Crystal; Symmetry; Case; Functional; Remark; Defect formation energy ΔHD,q (q = -1, EF = EV) [eV]
Ni6Ag9W5S20; P-43m, No. 215; Ag-site vacancy (V_Ag), in the growth that favours it most; ML-r2SCAN with HSE06 band edges; further charges may be stable; 0.82